Approximate values: calculated results with some random noise added.

For a system consisting of the complex formed by an aluminum atom occupying a zinc lattice site and a tin atom occupying a zinc lattice site in ZnO, the approximate r²SCAN metastable ε(2+/+) − E$_{v}$ is 0.70 eV.
For the metastable ε(-/2-) − E$_{v}$ for the complex formed by a tantalum atom occupying a hafnium lattice site and a vacant zirconium site in HfZrO$_{4}$ (Pc, modeled as an ordered alloy) (remark: Ta_Hf–v_Zr can rearrange into a lower defect), the approximate HSE value is 2.3 eV.
Evaluating the metastable ε(2-/3-) − E$_{v}$ for the complex formed by a barium atom occupying a hafnium lattice site and a strontium atom occupying a hafnium lattice site in monoclinic HfO$_{2}$ (P2$_{1}$/c) with approximate r²SCAN gives 1.2 eV.
The metastable ε(-/2-) − E$_{v}$ that approximate HSE assigns to the complex formed by an indium atom occupying a hafnium lattice site and interstitial fluorine in monoclinic HfO$_{2}$ (P2$_{1}$/c) (remark: In_Hf–F_i can rearrange into a lower defect) is 1.37 eV.
The approximate HSE value of the metastable ε(0/-) − E$_{v}$ for Y on Zr's site next to interstitial H in monoclinic ZrO2 (P21/c) is 5.40 eV.
Note that the approximate HSE metastable ε(7+/6+) − E$_{v}$ for the complex formed by a carbon atom occupying an oxygen lattice site and a zirconium atom occupying an indium lattice site in bixbyite In$_{2}$O$_{3}$ (remark: C_O–Zr_In(+7) may not be converged) is 1.52 eV.
In the approximate HSE description of the complex formed by a magnesium atom occupying a hafnium lattice site and a tantalum atom occupying a hafnium lattice site in o-HfO$_{2}$ (Pca2$_{1}$) (remark: the host may rearrange around Mg_Hf–Ta_Hf(+1)), the metastable ε(+/0) − E$_{v}$ is 1.44 eV.
For the complex formed by an aluminum atom occupying a gallium lattice site and interstitial hydrogen in GaN, the approximate r²SCAN metastable ε(0/-) − E$_{v}$ is about 1.23 eV.
Approximate HSE metastable ε(2-/3-) − E$_{v}$ for the complex formed by a sulfur atom occupying an oxygen lattice site and a vacant silicon site in low quartz (SiO$_{2}$): about 7.92 eV.
[approximate r²SCAN] The metastable ε(2+/+) − E$_{v}$ for the complex formed by a fluorine atom occupying an oxygen lattice site and interstitial hydrogen in cubic Sc$_{2}$O$_{3}$ (Ia-3) is 4.51 eV.
If approximate HSE is used for the complex formed by a vacant yttrium site and interstitial hydrogen in C-type Y$_{2}$O$_{3}$, the resulting metastable ε(3-/4-) − E$_{v}$ is about 4.39 eV.
System: Al on Zn's site next to a vacancy of Se in zinc-blende ZnSe (F-43m) (remark: the host may rearrange around Al_Zn–v_Se(0); the host may rearrange around Al_Zn–v_Se(-1)); functional: approximate HSE; metastable ε(0/-) − E$_{v}$: 1.60 eV.
The table lists the approximate r²SCAN metastable ε(-/2-) − E$_{v}$ for the complex formed by a magnesium atom occupying a zirconium lattice site and interstitial fluorine in monoclinic ZrO$_{2}$ (remark: Mg_Zr–F_i(-1) can rearrange into a lower defect; Mg_Zr–F_i can rearrange into a lower defect) as 1.20 eV.
Estimated metastable ε(0/-) − E$_{v}$ for the complex formed by a carbon atom occupying an oxygen lattice site and a silicon atom occupying a hafnium lattice site in HfZrO$_{4}$ (Pc, modeled as an ordered alloy) (approximate HSE): 3.4 eV.
Our approximate r²SCAN estimate of the metastable ε(0/-) − E$_{v}$ for the complex formed by a nitrogen atom occupying an oxygen lattice site and a titanium atom occupying a hafnium lattice site in m-HfO$_{2}$ is about 1.0 eV.
Note that the approximate r²SCAN metastable ε(-/2-) − E$_{v}$ for Ca on La's site next to a vacancy of Al in rhombohedral LaAlO3 (R-3c) is about 1.21 eV.
The approximate r²SCAN functional places the metastable ε(4+/3+) − E$_{v}$ for the complex formed by a nitrogen atom occupying an oxygen lattice site and an yttrium atom occupying a hafnium lattice site in HfO$_{2}$ (Pca2$_{1}$) (remark: N_O–Y_Hf(+4) has rearranged away from the named sites; N_O–Y_Hf(+4) may not be converged) at about 0.5 eV.
